# Output of a DFT surrogate for real and hypothetical materials

Y₆NiGa₂ in P-62m, #189 was studied in ML-r2SCAN meta-GGA, where its predicted energy gap equals 0.00 eV.
Within ML-r2SCAN meta-GGA, PbAl3(BO3)4 in R32 is found to have a predicted energy gap of 0.00 eV.